Estimates, from a fitted model

compound | ML-estimated band gap [eV]
Pb2AlCl7: 4.3
BaMn1.6Zn0.4Sb2: 0.33
Cu0.37Ba0.63Cr2S4: 1.2
CuBH4BrO4: 3.1
Y4InGaSe9: 2.0
K2BaSb2S6: 2.3
CrPTe3 (space group R-3, #148): 0.34
Na0.99Ag0.01YSe2: 3.2
KNiBr3: 2.6
Ca5Nd4Ta4W2O27: 3.7
Sc2HgS4: 1.7
Cd3Ag6Ge7S20: 2.4
CrBiSe3: 0.38
GeDy2In4O10: 3.8
Sb2Te1.8Se1.2 (space group R-3m, #166): 0.33
Ba2SmReO6: 0.9
NdNbN2O: 1.8
Eu0.97Sr0.03Cd2P2: 1.2
Tl2Sn0.94Si0.06S3 (space group C2/m): 1.7
Cr0.04Cs1.96MgGe3Se8: 1.9
Na2Ag2Sb2S5: 2.0
Ca0.94La0.06SnO3: 4.7
Ag3SbS2.4Se0.6: 1.7
CsCd2Cl3 (space group Cmcm, #63): 3.7